A fitted model's guesses for known or invented materials (not simulated directly).

## Al2ZnSiB28 (space group #2)
ML-r2SCAN meta-GGA results
energy offset between the first and second valence bands: 0.070 eV

## Se26H36N2O4 (space group #2)
ML-r²SCAN+rVV10 results
energy offset between the first and second valence bands: 0.094 eV

## BiScSe3 (space group #36)
ML-r²SCAN+rVV10 results
energy offset between the first and second valence bands: 0.333 eV

## NiWO4 (space group P2/c)
ML-r2SCAN meta-GGA results
energy offset between the first and second valence bands: 0.022 eV